Surrogate-model predictions

When the B-terminated MoB2(0001)–Pt(111) interface is calculated with ML-r²SCAN+rVV10 (remark: this method has passed no lab check, and failed one on pairs that react), the ideal work of separation (W_sep) is 3.52 J/m^2.

When a VP(10-10) (P63/mmc)/FeCo(110) (Pm-3m) junction is calculated with ML-r²SCAN+rVV10, the separation work is 3.44 J/m^2.